At the ML-r2SCAN+rVV10 level, non-crystalline Al-Ti-Zr-O (cation ratio Al:Ti:Zr = 47:46:7) (remark: a learned potential made the glass) shows a density of 3.76 g/cm³.
At the ML-r2SCAN+rVV10 level, non-crystalline Zr-doped Al<sub>2</sub>O<sub>3</sub> (6 cation % Zr) (remark: a learned potential made the glass) shows a density of 3.36 g/cm³.
At the ML-r2SCAN+rVV10 level, amorphous Al47B39Si14 oxide (remark: a learned potential made the glass) shows a density of 2.48 g/cm³.
According to ML-r2SCAN+rVV10, non-crystalline indium-bismuth-arsenic-tellurium (21 at.% In, 10 at.% Bi, 63 at.% As and 6 at.% Te) (remark: a learned potential made the glass) has a density of 6.04 g/cm³.
At the ML-r2SCAN+rVV10 level, amorphous Hf60Sc25Si15 oxynitride with 83% N (remark: a learned potential made the glass) shows a density of 7.86 g/cm³.
According to ML-r2SCAN+rVV10, amorphous La53Si39Sr8 oxynitride with 46% N (remark: a learned potential made the glass) has a density of 5.18 g/cm³.
At the ML-r2SCAN+rVV10 level, non-crystalline Nb-doped SiO<sub>2</sub> (7 cation % Nb) (remark: a learned potential made the glass) shows a density of 2.35 g/cm³.
At the ML-r2SCAN+rVV10 level, non-crystalline La<sub>33.8</sub>Al<sub>7.4</sub>O<sub>52.9</sub>N<sub>5.9</sub> (remark: a learned potential made the glass) shows a density of 5.86 g/cm³.
According to ML-r2SCAN+rVV10, non-crystalline Zn-Sn-Ga-O (cation ratio Zn:Sn:Ga = 54:38:8) (remark: a learned potential made the glass) has a density of 6.10 g/cm³.
According to ML-r2SCAN+rVV10, non-crystalline Hf/Zr/Y-doped Al<sub>2</sub>O<sub>3</sub> (12 cation % Hf, 6 cation % Zr and 5 cation % Y) (remark: a learned potential made the glass) has a density of 4.44 g/cm³.
According to ML-r2SCAN+rVV10, amorphous Ge19Sb22Se50S9 (remark: a learned potential made the glass) has a density of 4.65 g/cm³.
At the ML-r2SCAN+rVV10 level, non-crystalline (B<sub>0.63</sub>Al<sub>0.37</sub>)<sub>2</sub>O<sub>3</sub> (remark: a learned potential made the glass) shows a density of 2.28 g/cm³.
According to ML-r2SCAN+rVV10, non-crystalline Al-Ba-Hf-O (cation ratio Al:Ba:Hf = 53:25:22) (remark: a learned potential made the glass) has a density of 5.16 g/cm³.
At the ML-r2SCAN+rVV10 level, non-crystalline Ta-Mg-Hf-O (cation ratio Ta:Mg:Hf = 44:29:27) (remark: a learned potential made the glass) shows a density of 7.52 g/cm³.
According to ML-DFT (r2SCAN), amorphous cobalt-tantalum-zirconium-copper (45 at.% Co, 26 at.% Ta, 20 at.% Zr and 9 at.% Cu) (remark: a learned potential made the glass) has a density of 10.85 g/cm³.
At the ML-r2SCAN+rVV10 level, non-crystalline Hf-Zr-La-O (cation ratio Hf:Zr:La = 68:24:8) (remark: a learned potential made the glass) shows a density of 8.25 g/cm³.